Estimates, from a fitted model

Columns: ML-estimated relative permittivity; ML-estimated Debye temperature [K]
Ba1.29Sr0.71YNbCe0.016O6.032 = 38.2 440
Mn2Na2O16Te3Tm4 = 14.0 380
C3N = 4.23 520
Ba3Ta2CuO9 (P-3m1, no. 164) = 26.9 370
Cu2WSeO7 = 12.9 330
Co0.19Hg0.81S = 18.2 170
Sr2Sm2Fe4O11 = 27.6 450
Ba2La2CdW2O12 = 24.8 330
Ca4K2LuB3Se11 = 10.1 200
SrHf2PbO6 = 53 410
SmTiFO3 = 21.1 440
CuBiO2 = 23.4 240
Ba2Hf2MgO7 = 21.2 440
Ba2NbIn0.94P0.06Ce0.036O6.05 (Fm-3m, no. 225) = 34.2 450
Rb0.25K0.75Cl = 4.84 210
Pr3Co3GeS11 = 15.2 310
BaLiAs2F13 = 5.5 240
KMgVO4 = 7.2 410
Mg2FeO4 = 10.8 600
BaHFO (P63mc, no. 186) = 10.6 260
Y2AlCoS6 = 13.8 330
Ba3LuRhO6 = 15.3 330
Ca3In2Ge3O12 = 10.1 510
BaTi0.43Hf0.57O3 = 58 480
Fe1.9Co0.1SiS4 = 12.2 350
Pr6Te2O13 = 17.2 330
Ba4Sr2Nb4OsO18 = 33.0 380
Er2S5O13 = 8.1 260
RbNdMo2S8 (Pbcn, no. 60) = 11.6 200
Se0.98S0.02 = 11.5 150
Na2V4CdO12 = 8.7 370
Sr3ZnO4 (Fm-3m) = 13.3 410